Machine-learning estimates, not calculations

ML-predicted DFT-HSE06 gives a pair made of a chlorine dopant on a carbon site and a chlorine dopant on a silicon site in 4H-silicon carbide (remark: shallow levels aren't counted) an ε(0/+) − E_v of 2.24 eV.
ML-estimated DFT-HSE06 gives a pair made of a sodium dopant on an aluminum site and a niobium dopant on an aluminum site in wurtzite aluminum nitride (No. 186) (remark: shallow levels aren't counted) an ε(2-/-) − E_v of 4.92 eV.
ML-estimated DFT-r2SCAN predicts that C migration by the interstitial mechanism in YOF (R-3m) (rhombohedral, charge 0) has a migration barrier of 1.52 eV.
ML-predicted DFT-HSE06 gives diffusion of interstitial molybdenum in zinc-blende boron arsenide (q=0) a migration barrier of 2.64 eV.
ML-estimated DFT-r2SCAN gives diffusion of interstitial manganese in rhombohedral lithium tantalate (q=+3) a migration barrier of 1.82 eV.
estimated DFT-HSE06 gives a pair made of an arsenic-on-gallium antisite defect and an indium dopant on a gallium site in zinc-blende gallium arsenide (No. 216) (remark: shallow levels aren't counted) an E_c − ε(+/2+) of 0.89 eV.
estimated DFT-r2SCAN gives diffusion of interstitial rhenium in θ-alumina (q=0) a migration barrier of 0.61 eV.
surrogate DFT-HSE06 predicts that a pair made of a boron dopant on a lanthanum site and a copper dopant on a lanthanum site in hexagonal lanthanum oxide (No. 164) has an E_bind (energy released on pairing) for (B_La-Cu_La)[-] from B_La[0] + Cu_La[-] of 0.57 eV.
ML-estimated DFT-HSE06 predicts that Be on Si's site next to Na on Si's site in beta-Si3N4 (P63/m) has an E_bind (energy released on pairing) for E_F at the VBM of 2.16 eV.
estimated DFT-HSE06 gives La on Hf's site next to a vacancy of Hf in HfSiO4 (I41/amd) an E_bind (energy released on pairing) for neutral pair from neutral constituents of 1.35 eV.
ML-DFT-HSE06 predicts that P on Al's site next to W on Al's site in rhombohedral LaAlO3 (R-3c) has an E_bind (energy released on pairing) for E_F at the CBM of 0.41 eV.
ML-estimated DFT-HSE06 gives a pair made of a niobium dopant on a tungsten site and a titanium dopant on a tungsten site in 2H-tungsten diselenide (remark: shallow levels aren't counted) an ε(3-/2-) − E_v of 1.17 eV.
ML-estimated DFT-HSE06 gives a pair made of a chlorine dopant on an oxygen site and hydrogen in an interstitial position in B1 magnesium oxide an E_bind (energy released on pairing) for (Cl_O-H_i)[0] from Cl_O[+] + H_i[-] of 0.79 eV.
ML-estimated DFT-HSE06 gives interstitial H next to interstitial Mn in BN (F-43m) an E_bind (energy released on pairing) for (H_i-Mn_i)[2+] from H_i[+] + Mn_i[+] of 0.87 eV.
ML-estimated DFT-HSE06 predicts that K on Hf's site next to interstitial F in monoclinic HfO2 (P21/c) (remark: shallow levels aren't counted) has an ε(4-/2-) − E_v of 2.51 eV.
ML-estimated DFT-r2SCAN gives Pt migration by the interstitial mechanism in CdTe (F-43m) (zinc-blende, charge +2) a migration barrier of 0.69 eV.
ML-predicted DFT-HSE06 gives a pair made of a gallium dopant on an oxygen site and a zirconium dopant on a silicon site in alpha-quartz silica (No. 154) an E_bind (energy released on pairing) for (Ga_O-Zr_Si)[2+] from Ga_O[2+] + Zr_Si[0] of 1.73 eV.
ML-DFT-HSE06 predicts that a pair made of a niobium dopant on a zirconium site and nitrogen in an interstitial position in monoclinic zirconia (No. 14) has an E_bind (energy released on pairing) for (Nb_Zr-N_i)[4+] from Nb_Zr[+] + N_i[3+] of 0.03 eV.
ML-estimated DFT-HSE06 gives Hf on Be's site next to Te on O's site in wurtzite BeO (P63mc) (remark: shallow levels aren't counted) an ε(2+/4+) − E_v of 0.7 eV.
ML-DFT-r2SCAN gives diffusion of interstitial molybdenum in zinc-blende ZnTe (q=+1) a migration barrier of 1.02 eV.
ML-predicted DFT-HSE06 gives a vacancy of Si next to interstitial Co in diamond cubic Si (Fd-3m) (remark: shallow levels aren't counted) an ε(-/0) − E_v of 0.68 eV.
surrogate DFT-HSE06 gives a pair made of a bismuth dopant on a silicon site and a selenium dopant on a silicon site in zinc-blende SiGe (modeled as an ordered alloy) (remark: shallow levels aren't counted) an ε(0/+) − E_v of 1.01 eV.
surrogate DFT-HSE06 predicts that a pair made of a missing nitrogen atom and sodium in an interstitial position in hexagonal gallium nitride (remark: shallow levels aren't counted) has an ε(0/+) − E_v of 2.51 eV.
estimated DFT-HSE06 predicts that diffusion of interstitial manganese in rutile titanium dioxide (q=0) has a migration barrier of 0.85 eV.